Machine-learning estimates, not calculations

* monoclinic hafnium oxide, defect pair of Y incorporated on the Hf sublattice and an interstitial vanadium atom: ML-HSE06 pair binding energy (positive if bound) for (Y_Hf-vanadium_i)[-1] from Y_Hf[-1] + vanadium_i[0] 0.23 eV
* α-alumina (R-3c), defect pair of an interstitial Cr atom and an interstitial Fe atom: surrogate HSE06 pair binding energy (positive if bound) for p-type limit, E_F = E_v -2.26 eV
* yttrium fluoride (Pnma), diffusion of interstitial Sb, orthorhombic, 3+ charge state: estimated HSE06 migration barrier 1.7 eV
* indium phosphide, defect pair of Sn incorporated on the In sublattice and Ti incorporated on the In sublattice: ML-estimated HSE06 (remark: shallow levels aren't counted) (+2/+1) thermodynamic transition level below the conduction band edge 0.58 eV
* SiC (P63mc), Na migration by the vacancy mechanism, 4H, on C's site, paired with a vacancy of C, charge +1: ML-predicted r2SCAN migration barrier 4.82 eV
* α-tin monoxide, defect pair of As incorporated on the O sublattice and Re incorporated on the Sn sublattice: ML-estimated HSE06 (remark: shallow levels aren't counted) (+2/+1) thermodynamic transition level above the valence band edge 0.48 eV
* m-zirconia, defect pair of Nb incorporated on the Zr sublattice and P incorporated on the Zr sublattice: estimated HSE06 pair binding energy (positive if bound) for Fermi level at the host's own trapped hole's level 0.03 eV
* cassiterite (tin dioxide), defect pair of Mg incorporated on the Sn sublattice and an interstitial Ni atom: ML-predicted HSE06 (remark: shallow levels aren't counted) (+2/+1) thermodynamic transition level above the valence band edge 0.34 eV
* beta-silicon nitride (P63/m), defect pair of In incorporated on the Si sublattice and Zr incorporated on the Si sublattice: surrogate HSE06 pair binding energy (positive if bound) for (In_Si-Zr_Si)[-2] from In_Si[-1] + Zr_Si[-1] -0.54 eV
* fluorite calcium fluoride, defect pair of an interstitial Cl atom and an interstitial Li atom: estimated HSE06 pair binding energy (positive if bound) for n-type limit, E_F = E_c 0.1 eV
* zinc selenide, defect pair of Mg incorporated on the Zn sublattice and an interstitial H atom: ML-estimated HSE06 pair binding energy (positive if bound) for neutral defects 0.06 eV
* aluminum nitride, defect pair of As incorporated on the N sublattice and As incorporated on the N sublattice: ML-HSE06 pair binding energy (positive if bound) for neutral defects 0.03 eV
* zinc-blende Si0.5Ge0.5 (F-43m), defect pair of C incorporated on the Ge sublattice and an interstitial Be atom, an ordered alloy: surrogate HSE06 pair binding energy (positive if bound) for E_F = E_v + E_g/2 0.72 eV
* wurtzite ZnO (P63mc), Ag on Zn's site next to Te on O's site: ML-HSE06 (remark: shallow levels aren't counted) (+1/0) thermodynamic transition level above the valence band edge 0.9 eV
* carbon (Fd-3m), defect pair of a monovacancy and an interstitial Cr atom: surrogate HSE06 pair binding energy (positive if bound) for E_F = E_v + E_g/2 7.61 eV
* Si2N2O (Cmc21), vacancy of N next to interstitial Fe: ML-HSE06 pair binding energy (positive if bound) for (V_N-Fe_i)[+2] from V_N[+1] + Fe_i[+1] 0.11 eV
* IGZO (P2/m), diffusion of interstitial vanadium, ordered crystalline, 4+ charge state: estimated r2SCAN migration barrier 1.55 eV
* β-Ga2O3 (C2/m), C on O's site next to Ge on Ga's site: ML-HSE06 pair binding energy (positive if bound) for (C_O-Ge_Ga)[+5] from C_O[+4] + Ge_Ga[+1] -1.06 eV
* tungsten diselenide (P63/mmc), diffusion of interstitial Sb, bulk 2H, 1- charge state: estimated r2SCAN migration barrier 1.23 eV
* germanium, defect pair of a substitutional Bi dopant and an interstitial Li atom: estimated HSE06 pair binding energy (positive if bound) for (Bi_Ge-Li_i)[0] from Bi_Ge[+1] + Li_i[+1] + 2 e⁻ 0.06 eV
* beryllium oxide (P63mc), diffusion of interstitial Ru, wurtzite, 2+ charge state: estimated r2SCAN migration barrier 2.3 eV
* anatase titanium dioxide, defect pair of K incorporated on the Ti sublattice and S incorporated on the O sublattice: ML-estimated HSE06 (remark: shallow levels aren't counted) (+3/+1) thermodynamic transition level above the valence band edge 2.11 eV
* zinc-blende boron arsenide, defect pair of Cl incorporated on the As sublattice and P incorporated on the B sublattice: surrogate HSE06 pair binding energy (positive if bound) for (Cl_As-P_B)[+1] from Cl_As[0] + P_B[+1] 1.32 eV
* molybdenite (molybdenum disulfide) (P63/mmc), defect pair of Ta incorporated on the Mo sublattice and an interstitial Co atom: surrogate HSE06 pair binding energy (positive if bound) for neutral defects 1.72 eV
* rutile germanium dioxide (P42/mnm), defect pair of Mo incorporated on the Ge sublattice and Na incorporated on the Ge sublattice: ML-estimated HSE06 pair binding energy (positive if bound) for (Mo_Ge-Na_Ge)[-2] from Mo_Ge[+1] + Na_Ge[-3] 1.55 eV
* silicon, defect pair of an interstitial vanadium atom and an interstitial vanadium atom: ML-HSE06 pair binding energy (positive if bound) for p-type limit, E_F = E_v -0.17 eV
* bixbyite indium oxide (Ia-3), defect pair of Cd incorporated on the In sublattice and N incorporated on the O sublattice: surrogate HSE06 pair binding energy (positive if bound) for E_F = E_v + E_g/2 2.05 eV
* zinc-blende ZnS (F-43m), defect pair of Re incorporated on the Zn sublattice and an interstitial vanadium atom: estimated HSE06 (remark: shallow levels aren't counted) (+3/+2) thermodynamic transition level above the valence band edge 0.65 eV
* C-type yttrium oxide, defect pair of Al incorporated on the Y sublattice and P incorporated on the Y sublattice: ML-estimated HSE06 (remark: shallow levels aren't counted) (-3/-4) thermodynamic transition level above the valence band edge 5.5 eV
* h-BN (P63/mmc), W on B's site next to interstitial Cl: ML-estimated HSE06 (remark: shallow levels aren't counted) (0/-1) thermodynamic transition level above the valence band edge 4.77 eV
* hexagonal lanthanum oxide, defect pair of K incorporated on the La sublattice and an interstitial C atom: estimated HSE06 pair binding energy (positive if bound) for neutral defects 4.95 eV
* magnesium oxide, defect pair of F incorporated on the O sublattice and Nb incorporated on the Mg sublattice: surrogate HSE06 pair binding energy (positive if bound) for (F_O-Nb_Mg)[+3] from F_O[+1] + Nb_Mg[+2] -0.97 eV